Rough figures, taken from calculations and perturbed at random

formula & space group & case & functional & remark & result \\
\hline
h-BN & P63/mmc & vacancy of B next to a vacancy of N & approximate DFT-HSE06 & the host may rearrange around v_B–v_N(-2); v_B can rearrange into a lower defect & binding energy E$_b$ (energy released on pairing) for (V$_\text{B}$-V$_\text{N}$)$^{2-}$ formed from V$_\text{B}^{2-}$ + V$_\text{N}^{0}$ 5.72 eV \\
diamond-cubic C & Fd$\bar{3}$m & Ti hopping between interstitial positions, neutral charge state & approximate DFT-r2SCAN & - & migration barrier in all three dimensions 1.83 eV \\
monoclinic InGaZnO$_4$ & P2/m & Sn$_\text{Ga}$–N$_\text{O}$ complex, ordered alloy structure & approximate DFT-HSE06 & - & binding energy E$_b$ (energy released on pairing) for neutral pair from neutral constituents 1.9 eV \\
cubic GaAs & - & O$_\text{As}$–B$_\text{Ga}$ complex & approximate DFT-HSE06 & - & E(1+/1-) - E$_{VBM}$ 0.66 eV \\
hexagonal La$_2$O$_3$ & P$\bar{3}$m1 & In hopping between interstitial positions, 3+ charge state & approximate DFT-r2SCAN & The lowest form's or the saddle's largest moves, in the smaller cell and then in HSE06, add up to over 0.8 Å, so HSE06's value is less sure & migration energy for two-dimensional diffusion in the (0 0 1) plane 1.18 eV \\
MgO & Fm-3m & Al on Mg's site next to B on Mg's site & approximate DFT-HSE06 & Al_Mg–B_Mg(-1) has rearranged away from the named sites; Al_Mg–B_Mg can rearrange into a lower defect; some electrons of B_Mg(-2) may be the host's own & binding energy E$_b$ (energy released on pairing) for (Al$_\text{Mg}$-B$_\text{Mg}$)$^{1-}$ formed from Al$_\text{Mg}^{1+}$ + B$_\text{Mg}^{2-}$ 1.48 eV \\
alpha-Al$_2$O$_3$ & - & Y$_\text{Al}$–C$_\text{Al}$ complex & approximate DFT-HSE06 & - & binding energy E$_b$ (energy released on pairing) for (C$_\text{Al}$-Y$_\text{Al}$)$^{1+}$ formed from C$_\text{Al}^{1+}$ + Y$_\text{Al}^{0}$ 0.73 eV \\
diamond cubic Si & Fd$\bar{3}$m & Fe$_\text{i}$–Ga$_\text{Si}$ complex & approximate DFT-HSE06 & at or just beyond a band edge in HSE06 & E(0/1-) - E$_{VBM}$ 1.61 eV \\
m-HfO$_2$ & - & Sn$_\text{Hf}$–F$_\text{O}$ complex & approximate DFT-HSE06 & - & binding energy E$_b$ (energy released on pairing) for (F$_\text{O}$-Sn$_\text{Hf}$)$^{1+}$ formed from F$_\text{O}^{1+}$ + Sn$_\text{Hf}^{0}$ 0.25 eV \\
orthorhombic Si$_2$N$_2$O & Cmc2$_1$ & Zr hopping between interstitial positions, 2+ charge state, unpaired electrons: 2 & approximate DFT-r2SCAN & - & migration energy (E$_m$) parallel to [0 0 1] 1.84 eV \\
wurtzite AlN & - & V$_\text{N}$–S$_\text{N}$ complex & approximate DFT-HSE06 & - & E(1-/2-) - E$_{VBM}$ 5.2 eV \\
HfZrO4 & Pc & W on Hf's site next to interstitial O, an ordered alloy & approximate DFT-HSE06 & W_Hf–O_i(-5) may not be converged; some electrons of W_Hf–O_i(-5) may be the host's own; W_Hf–O_i(-6) may not be converged; some electrons of W_Hf–O_i(-6) may be the host's own & E(5-/6-) - E$_{VBM}$ 4.52 eV \\
cubic BAs & F-43m & Si on As's site next to Si on B's site & approximate DFT-HSE06 & - & binding energy E$_b$ (energy released on pairing) for (Si$_\text{As}$-Si$_\text{B}$)$^{0}$ formed from Si$_\text{As}^{1-}$ + Si$_\text{B}^{1+}$ 0.47 eV \\
wurtzite GaN & - & Ca$_\text{Ga}$–As$_\text{N}$ complex & approximate DFT-HSE06 & As_N–Ca_Ga can rearrange into a lower defect & binding energy E$_b$ (energy released on pairing) for (As$_\text{N}$-Ca$_\text{Ga}$)$^{1+}$ formed from As$_\text{N}^{1+}$ + Ca$_\text{Ga}^{0}$ 0.66 eV \\
4H-SiC & P63mc & As on Si's site next to N on C's site & approximate DFT-HSE06 & - & binding energy E$_b$ (energy released on pairing) for (As$_\text{Si}$-N$_\text{C}$)$^{1+}$ formed from As$_\text{Si}^{1+}$ + N$_\text{C}^{1+}$ + e⁻ 0.58 eV \\
alpha-quartz SiO$_2$ & - & F$_\text{i}$–C$_\text{O}$ complex & approximate DFT-HSE06 & C_O–F_i(+3) can rearrange into a lower defect; C_O–F_i(+3) may not be converged; C_O–F_i can rearrange into a lower defect; the host may rearrange around C_O–F_i(+3); F_i(+1) can rearrange into a lower defect; F_i can rearrange into a lower defect & binding energy E$_b$ (energy released on pairing) for (C$_\text{O}$-F$_\text{i}$)$^{3+}$ formed from C$_\text{O}^{2+}$ + F$_\text{i}^{1+}$ 3.86 eV \\
diamond-cubic Ge & Fd$\bar{3}$m & Si$_\text{Ge}$–Bi$_\text{Ge}$ complex & approximate DFT-HSE06 & - & binding energy E$_b$ (energy released on pairing) for Fermi energy at the conduction band edge 0.07 eV \\
baddeleyite (ZrO$_2$) & - & F$_\text{i}$–Hf$_\text{Zr}$ complex & approximate DFT-HSE06 & Hf_Zr–F_i can rearrange into a lower defect; the host may rearrange around F_i(0); F_i can rearrange into a lower defect & binding energy E$_b$ (energy released on pairing) for neutral pair from neutral constituents -0.23 eV \\
beta-Si$_3$N$_4$ & - & V$_\text{N}$–Hf$_\text{Si}$ complex & approximate DFT-HSE06 & - & binding energy E$_b$ (energy released on pairing) for (Hf$_\text{Si}$-V$_\text{N}$)$^{3+}$ formed from Hf$_\text{Si}^{0}$ + V$_\text{N}^{3+}$ 0.65 eV \\
cuprite Cu$_2$O & Pn$\bar{3}$m & Sb hopping between interstitial positions, 1+ charge state & approximate DFT-r2SCAN & The lowest form's or the saddle's largest moves, in the smaller cell and then in HSE06, add up to over 0.8 Å, so HSE06's value is less sure; In HSE06, in the smaller cell, the end of a hop relaxed to below the form that HSE06's barrier counts from, so that barrier may be too low by about 0.2 eV & migration barrier in all three dimensions 0.66 eV \\
fluorite CaF$_2$ & - & H$_\text{i}$–V$_\text{F}$ complex & approximate DFT-HSE06 & the atom fills the vacancy & E(2+/0) - E$_{VBM}$ 4.69 eV \\
zinc-blende ZnS & F$\bar{4}$3m & Ta hopping between interstitial positions, 4+ charge state, unpaired electrons: 1 & approximate DFT-r2SCAN & In r2SCAN a form with the displaced host atom further from the guest, or the host further rearranged, lies up to 0.2 eV below the lowest compact form & migration barrier in all three dimensions 1.03 eV \\
β-Ga$_2$O$_3$ & - & V$_\text{Ga}$–N$_\text{O}$ complex & approximate DFT-HSE06 & N_O–v_Ga can rearrange into a lower defect; v_Ga can rearrange into a lower defect & binding energy E$_b$ (energy released on pairing) for neutral pair from neutral constituents 3.02 eV \\
cubic In$_2$O$_3$ & - & Zr$_\text{In}$–Mo$_\text{In}$ complex & approximate DFT-HSE06 & - & E(4+/3+) - E$_{VBM}$ 0.9 eV \\
fluorite-type NiSi$_2$ & Fm$\bar{3}$m & C hopping between interstitial positions & approximate DFT-r2SCAN & - & migration barrier in all three dimensions 0.44 eV \\
CuAu-type InGaAs$_2$ & - & H$_\text{i}$–Zn$_\text{Ga}$ complex, ordered alloy structure & approximate DFT-HSE06 & - & binding energy E$_b$ (energy released on pairing) for Fermi energy at mid-gap 0.46 eV \\
zircon (ZrSiO$_4$) & - & Y$_\text{Zr}$–F$_\text{O}$ complex & approximate DFT-HSE06 & the host may rearrange around F_O–Y_Zr(-2) & E(0/2-) - E$_{VBM}$ 5.56 eV \\
zinc-blende InP & F-43m & Mg on In's site next to P on In's site & approximate DFT-HSE06 & - & binding energy E$_b$ (energy released on pairing) for Fermi energy at the conduction band edge 0.1 eV \\